Surrogate-model predictions (not simulated directly)

crystal & space group & system & theory & remark & result \\
\hline
B$_{10}$H$_{10}$I$_{2}$O$_{6}$ & Cc, #9 & - & ML-r2SCAN+rVV10 & - & predicted band-gap energy 3.8 eV \\
Li3Ag5S4 & R-3m & (10-11) surface & ML-r2SCAN & - & ionization potential (IP) 4.9 eV \\
Ca$_{3}$Mg$_{6}$Ta$_{2}$O$_{28}$ & I$\bar{4}$2d, #122 & - & ML-r2SCAN & - & hole mass 9 m0 \\
amorphous Ga54Nb46 oxide & - & - & ML-r2SCAN+rVV10 & a learned potential made the glass & Young's modulus E 79 GPa \\